Output of a DFT surrogate for materials that may not exist:

PaNp4K5N10 (No. 1) / ML-r2SCAN / effective mass of holes: 8.0 m₀
Mg4Bi2O9 (No. 165), manganese incorporated on the magnesium sublattice / ML-r²SCAN with HSE06 band edges (remark: further charges may be stable) / charge-state transition level (+/0) referenced to the VBM: 2.41 eV
Sc2Cs3Br9 (No. 167) / ML-r²SCAN+rVV10 (remark: without LO-TO splitting) / highest Γ-point phonon frequency: 283 cm^-1
CuYOBr2 (No. 129), at 300 K / ML-r2SCAN / isotopically pure lattice thermal conductivity: 1.65 W/(m K)
BiOS (No. 4), (010) surface, from the bulk band edges / ML-HSE06 / ionization potential (IP): 5.41 eV
Ga2Rb (No. 227) / ML-PBEsol / E_f: -0.04 eV per atom
interface of Al0.125Ga0.875Sb with InAs0.9375Sb0.0625 grown on AlSb(110) / ML-HSE06 + spin-orbit coupling (remark: this method failed a lab check) / ΔE_c (InAs0.9375Sb0.0625 relative to Al0.125Ga0.875Sb): -0.96 eV
a-Se-Si-Ga (15 at.% Si and 8 at.% Ga, balance Se) / ML-r²SCAN+D3 (remark: a learned potential made the glass) / predicted E_g (without band tails): 1.66 eV
BiIn7Ga8As16 (No. 121), (211) surface / ML-r2SCAN / surface energy per unit area: 0.62 J/m^2
MgTb2Ge2 (No. 127), (210) surface / ML-PBEsol / surface energy per unit area: 1.39 J/m^2
P3121 Te(10-10)/Fm-3m Cu(110), lattice match 3 / ML-r²SCAN+rVV10 (remark: this method failed a lab check) / W_sep: 1.68 J/m^2
Ca2Mg3H2Si2O8 (P21/c) / ML-HSE06 / predicted band gap: 6.24 eV
Zr15B9As3WN16O27 (No. 2) / ML-r2SCAN / modulus of rigidity: 52 GPa
LiB13C2 (Imma), N on C's site / ML-HSE06 (remark: further charges may be stable) / charge-state transition level (+/0) referenced to the VBM: 1.48 eV
molybdenum, Hf as a dilute alloying solute / ML-r2SCAN / solution energy referenced to the solute's elemental chemical potential: -0.46 eV
InGaAs2(110) contacted by ScSi / ML-r2SCAN / interface energy: -0.16 J/m^2
a-ZrO2 with a FeHf metal gate / ML-r2SCAN (remark: a learned potential made the glass; this method failed a lab check) / effective work function of the metal on the dielectric: 3.75 eV
amorphous Hf38Zr37Al25 oxide / ML-r²SCAN+rVV10 (remark: a learned potential made the glass) / Young's modulus E: 146 GPa
amorphous tantalum lanthanum hafnium oxide (Ta0.57La0.23Hf0.2O2.17) / ML-r²SCAN+rVV10 (remark: a learned potential made the glass) / volumetric mass density: 7.80 g/cm^3
interface of GaAs0.875Sb0.125 with In0.625Ga0.375As grown on GaAs(001) / ML-HSE06 + spin-orbit coupling (remark: this method failed a lab check) / ΔE_v (GaAs0.875Sb0.125 relative to In0.625Ga0.375As): -0.02 eV
Hf7Ba16GeO32 (No. 123) / ML-r2SCAN / E_f: -3.32 eV per atom
AlGaBeO4 (No. 62) / ML-HSE06 / conduction-band effective mass: 0.41 m₀
B8SbAs7 (No. 216), arsenic-site vacancy, in the growth that favours it most / ML-r²SCAN+rVV10 with HSE06 band edges (remark: further charges may be stable) / defect formation enthalpy with the Fermi energy at midgap: 4.16 eV
Rh14Pd (P42/mnm), (210) surface / ML-r2SCAN / surface energy per unit area: 2.42 J/m^2
Cu2Cr11C9 (No. 166) / ML-r2SCAN / modulus of rigidity: 124 GPa
Al2CaSiO6 (No. 1) / ML-r2SCAN / conduction-band effective mass: 0.46 m₀
Y2MgTe2S2 (No. 2) / ML-HSE06 / predicted band gap: 1.89 eV
a-N0.9Pr0.1O2.4/GaN gate stack / ML-r²SCAN with hybrid band edges (remark: a learned potential made the glass; this method failed a lab check; 4f levels left out) / electron tunneling barrier: 2.65 eV
interface of In0.6875Al0.3125P with Zn0.1875Cd0.8125S grown on GaAs(001) / ML-HSE06 + spin-orbit coupling (remark: this method failed a lab check) / ΔE_c (Zn0.1875Cd0.8125S relative to In0.6875Al0.3125P): -0.77 eV
interface of Si0.0625Ge0.9375 with Al0.1875Ga0.8125As grown on GaAs(001) / ML-HSE06 + spin-orbit coupling (remark: this method failed a lab check) / ΔE_c (Al0.1875Ga0.8125As relative to Si0.0625Ge0.9375): 0.10 eV
P-3m1 ZrS2(0001) on Pm-3m YZn(110) / ML-r²SCAN+rVV10 (remark: this method failed a lab check) / W_sep: 1.81 J/m^2
ZrRuBeSi (F-43m), Si vacancy / ML-HSE06 (remark: further charges may be stable) / charge-state transition level (+/0) referenced to the VBM: 0.42 eV